Machine-learning estimates, not calculations

compound	space group	system	theory	result
4H-SiC	P63mc	Cl on C's site next to Cl on C's site	ML-estimated HSE06	binding energy (positive if they attract) (Cl_C(0) + Cl_C(0) → Cl_C–Cl_C(0)) 1.17 eV
α-Al2O3	-	Cd on Al's site next to a vacancy of Al	estimated HSE06	binding energy of the pair in charge state -2 0.24 eV
monoclinic HfO2	-	complex of substitutional Mn on the Hf sublattice and Si in place of one Hf atom	ML-estimated HSE06	complex binding energy for total charge -1 0.51 eV